SiHfGeO6 (P42nm, No. 102) / ML-r2SCAN+U / phonon free energy F_ph(600 K): -5 meV/atom
TbH2Br (R-3m) / ML-r2SCAN+rVV10 / phonon free energy F_ph(600 K): -10 meV/atom
Si15H14C15F10 (P3221, No. 154) / ML-r2SCAN / phonon free energy F_ph(600 K): 81 meV/atom
YbCuAl2 (R-3m, No. 166) / ML-r2SCAN / phonon free energy F_ph(600 K): -151 meV/atom
YCrVO (P4/nmm, No. 129) / ML-r2SCAN / phonon free energy F_ph(600 K): -102 meV/atom
Ba2OF2 (P42/nmc, No. 137) / ML-r2SCAN / phonon free energy F_ph(600 K): -155 meV/atom
ScH2Br (R-3m) / ML-r2SCAN+rVV10 / phonon free energy F_ph(600 K): 16 meV/atom
LuAgO2 (R-3m, No. 166) / ML-r2SCAN / phonon free energy F_ph(600 K): -112 meV/atom
CaTaO2N (Pna21) / ML-r2SCAN / phonon free energy F_ph(600 K): -54 meV/atom
orthorhombic perovskite calcium iridate / ML-r2SCAN / phonon free energy F_ph(600 K): -53 meV/atom
beta-SrGe(PO4)2 / ML-r2SCAN / phonon free energy F_ph(600 K): -1 meV/atom
Cu2Hf2O5 (P21/c, No. 14) / ML-r2SCAN / phonon free energy F_ph(600 K): -79 meV/atom
CsNaS (Pnma, No. 62) / ML-r2SCAN / phonon free energy F_ph(600 K): -207 meV/atom
BaSrSn4S6 (P2, No. 3) / ML-r2SCAN+rVV10 / phonon free energy F_ph(600 K): -187 meV/atom
Sc4S3 (R-3m) / ML-r2SCAN+rVV10 / phonon free energy F_ph(600 K): -102 meV/atom
SrLaCuTe2Se (Cmcm, No. 63) / ML-r2SCAN+rVV10 / phonon free energy F_ph(600 K): -227 meV/atom